Machine-learning estimates, not calculations

[ML-estimated r²SCAN] rhombohedral YOF, Vac_Y-mediated As_Y diffusion, charge state -1: migration barrier = 3.16 eV